Machine-learning estimates, not calculations

monoclinic hafnium oxide [P2_1/c, monoclinic], pair made of a Te-for-O substitution and a Sc-for-Hf substitution by ML-estimated HSE06 -> association energy for (Sc_Hf–Te_O)′′′ from Sc_Hf′ + Te_O′′ (energy released on pairing) 0.23 eV